These calculated values have been blurred a little, so none is exact

{"formula": "monoclinic hafnia", "case": "In–vacancy pair moving on the Hf sublattice, q = -5", "xc": "approximate DFT-HSE06", "remark": "The guest and the vacancy have formal charges of one sign, so they may repel, and be kept together only by the definition", "migration barrier (along [0 0 1]) [eV]": 3.09}